Q: What does ML-HSE06 give for Y on Sr's site in SrClF in P4/nmm (remark: further charges may be stable)?
A: The (0/1+) CTL above the VBM is 7.0 eV.

Task: estimate the ML-r2SCAN and HSE06 result for MnCd3Se4 in P3m1.
Answer: ε_inf 5.8